Calculated results with some random noise added

compound & symmetry & system & theory & transition level below conduction band (-1/-2) [eV] \\
\hline
diamond-cubic Ge & Fd-3m & Ga on Ge's site next to N on Ge's site & approximate HSE06 & -0.19 \\